Estimated by a model fitted to DFT

Ni2In3(0001)/Mo2B(101) by surrogate r²SCAN+rVV10 → ideal work of separation 3 J m⁻²
IrO2(100)/Ni2In3(10-10) by surrogate r²SCAN+rVV10 → ideal work of separation 2.52 J m⁻²
TiTe2(0001)/LaZn(110) by surrogate r²SCAN+rVV10 → ideal work of separation 1.39 J m⁻²
P21/m Ta2Se3(10-1) on Pbcn W2C(010) by surrogate r²SCAN+rVV10 → ideal work of separation 1.88 J m⁻²
Fm-3m PtSn2(110) on P-3m1 MgCl2(0001) by surrogate r²SCAN+rVV10 (remark: this method failed a lab check: work of separation) → ideal work of separation 0.22 J m⁻²
Fm-3m K2SnCl6(110) on Fm-3m ThO2(110) by surrogate r²SCAN+rVV10 → ideal work of separation 0.37 J m⁻²
CoPt(001)/Al(110) by surrogate r²SCAN+rVV10 → ideal work of separation 4.98 J m⁻²
ScGe(010)/Nb(110) by surrogate r²SCAN+rVV10 → ideal work of separation 2.72 J m⁻²
AuSn(0001)/MgPd(100) by surrogate r²SCAN+rVV10 → ideal work of separation 2.62 J m⁻²
TaRuSb(110)/CsBr(110) by surrogate r²SCAN+rVV10 → ideal work of separation 0.82 J m⁻²
R-3m KLaTe2(01-12) on I4/mmm Sr4P2O(101) by surrogate r²SCAN+rVV10 → ideal work of separation 0.65 J m⁻²
I4/mcm Ta5Ge3(110) on Pm-3n V3Si(100) by surrogate r²SCAN+rVV10 → ideal work of separation 4.45 J m⁻²
Ni3P(100)/Ir(111) by surrogate r²SCAN+rVV10 → ideal work of separation 3.92 J m⁻²
Zr5Te4(100)/AlB2-type YSi2(11-20) by surrogate r²SCAN+rVV10 → ideal work of separation 0.64 J m⁻²
RuAl(100)/Co2Si(001) by surrogate r²SCAN+rVV10 → ideal work of separation 4.85 J m⁻²
Cmc21 MoP2(010) on P-6m2 ZrTe(11-20) by surrogate r²SCAN+rVV10 → ideal work of separation 1.82 J m⁻²
VIr3(110)/HfSe2(0001) by surrogate r²SCAN+rVV10 (remark: this method failed a lab check: work of separation) → ideal work of separation 1.42 J m⁻²
K(110) on Sr2TiO4(001) by surrogate r²SCAN+rVV10 (remark: this method failed a lab check: a work of adhesion's change between two substrates) → ideal work of separation 0.31 J m⁻²
WC(10-11)/Ag2O3(010) by surrogate r²SCAN+rVV10 (remark: this method failed a lab check: work of separation) → ideal work of separation 7.81 J m⁻²
Fd-3m LiZn(111) on Pm-3m PdCu3(110) by surrogate r²SCAN+rVV10 → ideal work of separation 2.88 J m⁻²
Os(0001) on 4H-structured SiC(11−20) by surrogate r²SCAN+rVV10 (remark: this method failed its lab check) → ideal work of separation 4.22 J m⁻²
Fd-3m SrPd2(100) on F-43m InAs(100) by surrogate r²SCAN+rVV10 (remark: this method failed a lab check: work of separation) → ideal work of separation 2.08 J m⁻²
TbMg(111)/Ti2GaN(10-11) by surrogate r²SCAN+rVV10 → ideal work of separation 2.38 J m⁻²
TaSi2(0001)/SrCaGe(001) by surrogate r²SCAN+rVV10 (remark: this method failed a lab check: work of separation) → ideal work of separation 1.79 J m⁻²